formula & symmetry & system & functional & remark & result \\
\hline
a-SiO₂/a-HfO₂ (oxide layer: 75% Nd + 25% Na) & - & - & ML-r2SCAN & a learned potential made the glass; this method failed a lab check; the HfO2 is largely crystalline & threshold shift -0.927 V \\
BeAs₂ & C2/c, monoclinic & O incorporated on the As sublattice & ML-r²SCAN with HSE06 band edges & further charges may be stable & transition level above valence band (+1/0) 0.01 eV \\
SrLiP & P6₃/mmc, hexagonal & Mg incorporated on the Li sublattice, in the growth that favours it most & ML-r²SCAN+rVV10 with HSE06 band edges & further charges may be stable & formation energy with Fermi level in mid gap 0.08 eV \\
SrPd2Ga3 & P6/mmm & (10-11) surface & ML-r2SCAN & - & work function 3.84 eV \\
a-Sn₂₆Ga₅Se₆₉ & - & - & ML-r²SCAN+rVV10 & a learned potential made the glass & Young's modulus 22.6 GPa \\
amorphous N46Zr39Al15 oxynitride with 26% N & - & - & ML-r²SCAN+rVV10 & a learned potential made the glass & density 4.54 g/cm³ \\
amorphous Ge20Si11Se49S20 & - & - & ML-r²SCAN+D3 & a learned potential made the glass & formation energy -0.28 eV/atom \\
Mn3In2Ge3Bi & P4/mmm & Mn migration by the vacancy mechanism, path: the easiest & ML-r²SCAN on a learned potential's paths & - & migration barrier 1.03 eV \\
Mg₂Y₃Ca₂(110) & Cmmm, orthorhombic & - & ML-RPBE & - & adsorption energy of CO by RPBE -2.10 eV \\
In0.5625Ga0.4375As/InP on In0.125Al0.875Sb(001) & - & - & ML-HSE06 + spin-orbit coupling & this method failed a lab check & electron barrier from the first layer into the second 0.43 eV \\
Mg₂N & R3̄m, rhombohedral & Mg hopping between interstitial positions, path: the easiest & ML-r²SCAN+rVV10 on a learned potential's paths & - & migration barrier 0.61 eV \\
a-Ge₁₀Se₈₅S₅ & - & - & ML-r²SCAN+rVV10 & a learned potential made the glass & formation energy 0.01 eV/atom \\
a-(La₂O₃)₀.₇₃(Nb₂O₅)₀.₂₇ & - & - & ML-r²SCAN+rVV10 & a learned potential made the glass & Young's modulus 79 GPa \\
SrLaF5 & C2/c & - & ML-r²SCAN+U & - & shear modulus 34.5 GPa \\
ordered Cs₂.₂₅Rb₀.₇₅CoSe₃ & P2₁, monoclinic & F incorporated on the Se sublattice & ML-HSE06 & further charges may be stable & transition level above valence band (+1/0) 0.91 eV \\
film of triclinic HfZrO₄(110) [baddeleyite (110)] on orthorhombic PbBi₂S₄(001) & - & - & ML-r²SCAN+rVV10 with HSE06 band edges & - & valence offset (film less substrate) -1.72 eV \\
NiMg₃₀CuO₃₂ & P4/mmm, tetragonal & at 300 K & ML-r2SCAN & - & isotopically pure lattice thermal conductivity 27.4 W/(m K) \\
a-Ga₄Te₆₄Se₃₂ & - & - & ML-r²SCAN+rVV10 & a learned potential made the glass & Young's modulus 18.3 GPa \\
Ca3Al14O24 & Cm & - & ML-r2SCAN & - & bulk modulus 168 GPa \\
GaSiP₃ & Pnma, orthorhombic & gallium–silicon anti-site defect pair, charge: 0 & ML-r2SCAN & - & energy to exchange two nearby atoms 0.82 eV \\
film of Ruddlesden-Popper Ba₂ZrS₄(001) on antiperovskite Sr₃BiN(110) & - & - & ML-r²SCAN+rVV10 with HSE06 band edges & - & valence offset (film less substrate) -2.22 eV \\
VSr₂F₆ & P2₁/c, monoclinic & at 300 K & ML-r²SCAN+U & - & isotopically pure lattice thermal conductivity 1.99 W/(m K) \\
Sr4Mg3F14 & P-62m & (11-21) surface, from the bulk band edges & ML-HSE06 & - & ionization energy 9.82 eV \\
NbS₂ contact to SnSe monolayer & - & - & ML-r²SCAN+rVV10 & - & unrelaxed work of separation 0.49 J/m² \\